Estimates, from a fitted model

Columns: ML-estimated high-frequency permittivity; ML-estimated melting point [kelvin]; ML-estimated formation enthalpy [eV/atom]
Hf₀.₉₁Y₀.₀₉O₁.₉ is 4.40, 2500, -3.88
CdLaYO₄ is 4.15, 2000, -3.10
GeP₂S₆ is 5.2, 720, -0.33
HfS₁.₁₄Se₀.₇₆ is 7.6, 1700, -1.67
PbS₀.₉₂O₀.₀₈ is 16.6, 1300, -0.53
Mg₂.₉Zn₀.₁Sb₂ is 11.6, 1200, -0.48
Rb₃CoI₅ is 3.20, 730, -1.26
K₃InAs₂ is 6.5, 990, -0.56
Hf₃Ag₂Bi₂S₁₀ is 9.2, 1300, -1.03
Zn₀.₀₅Cd₀.₉₅As₂ is 11.2, 900, -0.09
Sr₂YbTaO₆ is 3.86, 2600, -3.53
CoAl₂Se₄ (I4̄, no. 82) is 5.8, 1500, -0.86
Li₂Pb₂O₃ is 5.3, 1100, -1.50
Sm₂MnZnO₆ is 5.1, 1800, -2.91
NbHIrO₅ (Pnma, no. 62) is 6.1, 1300, -1.75
SrCa₂V₂O₈ (I4₁/acd, no. 142) is 3.64, 1800, -3.03
ordered Te₀.₅Se₁.₅W is 12.8, 1600, -0.49
EuBe₂As₂ is 10.0, 1800, -0.79
Bi(GaO₂)₃ is 4.05, 1500, -1.93
C₃K₂O₉Sr₂ is 2.54, 1200, -2.32
As₀.₉₅Dy₀.₀₅I₃ (R3̄, no. 148) is 7.0, 410, -0.21
AsI₅ is 7.1, 380, -0.06
Re₃N₇ is 11.2, 1500, 0.21
PdBr₄ is 7.0, 420, -0.26